Estimates, from a fitted model

Columns: ML-estimated band gap energy [eV]; ML-estimated volume per atom [Å³]; ML-estimated elastic modulus [GPa]; ML-estimated modulus of compression [gigapascals]; ML-estimated thermal conductivity [W/(m K)]
In2BeS4 is 2.77 21.0 66 62 3.09
Nd4N2O3 is 1.85 16.49 150 121 2.27
Ca3TiNb2N9 is 2.09 13.34 160 110 3.33
cubic BeS0.9Se0.1 (F-43m) is 4.10 14.63 160 105 32.5
BeFe1.5Al0.5O4 is 2.20 9.40 240 202 8.5
LiNd0.95La0.05S2O8 is 7.43 12.43 77 66 2.13
BaCu1.94Ag0.06SnSe4 is 1.60 26.4 52 42.7 0.73
BaTi0.9Si0.1O3 is 3.28 12.91 170 124 2.53
GeP2 is 1.47 18.50 76 41.5 13.1
Be0.55Zn0.45O is 5.49 9.07 220 172 19.5
K2Ca(SeO3)2 is 5.19 16.47 52 37.3 1.67
Sn0.92Si0.08P2Se3S3 is 1.92 24.7 29 21.8 1.17
Ni2.8Sr0.2Mo2SeO11 is 2.47 12.27 100 85 2.38
YSe2Ag is 1.86 24.8 62 54 1.00
SnS1.91Se0.09 is 2.08 23.0 52 30.5 3.30
Cs4Tl3InSe7 is 1.75 36.1 22 16.9 0.380
rhombohedral PrAu3F12 (R-3c) is 3.20 16.13 27 24.3 1.14
LiCdPS4 is 3.31 22.0 40 32.8 1.70
LiBi(GeSe3)2 is 1.30 25.4 39 32.1 0.64
Cu2CdGeS2.87Se1.13 is 1.83 20.7 71 72 1.71
As1.96F0.04S3 is 2.52 23.9 28 14.3 1.72
Yb4Ti(SeO)4 is 0.88 17.80 100 92 1.36
BeSnP2 is 1.63 19.68 130 80 19.3
MgGe0.1Si0.9O3 is 7.68 10.07 230 152 5.8
ZnSc1.4As0.6Se4 is 1.34 23.5 64 50 1.23
Nd4Fe(SbS5)2 is 0.94 22.4 70 60 0.86
Ca1.25Ba0.75ZnAsP is 1.25 25.2 78 50 1.43
hexagonal NaGeP (P63mc) is 1.22 21.9 65 43.5 4.11
Ga0.0023Zn0.0267Hf0.029Al0.942N is 5.66 10.66 290 199 20.7
Cu0.79Fe0.21O is 1.70 11.06 100 132 5.4
CaZnO2 is 4.38 12.37 150 115 4.69
rhombohedral MgEu2GeO6 (R-3) is 3.08 11.41 210 166 5.8